Estimates, from a fitted model

For each compound: ML-estimated characteristic Debye temperature [K]; ML-estimated formation enthalpy [eV per atom]; ML-estimated incompressibility [gigapascals]
Ag3Cd2SbO6: 250 -1.0 110
ordered Al0.5In0.5Sb: 240 -0.21 52
CrCoF6: 360 -2.5 23
Ni33Co17Cd8Mn17Cr17Cu8: 370 -0.07 140
H8PBrN4: 290 -0.37 17
CeDy4Al8: 330 -0.52 80
CI3: 110 0.33 9
BaB9Co2: 760 -0.35 180
cubic Co4LaAs12 (#204): 410 -0.41 120
HfBi2: 190 -0.33 79
Pd0.07Pt0.93: 240 0.02 280
ScO13: 270 -0.45 13
Mo1.5Re3.5O3: 430 -1.0 310
Ir3Al: 320 -0.47 300
ordered GaLi0.5Rb0.5: 220 -0.24 23
NiCuLaTe3: 200 -0.8 51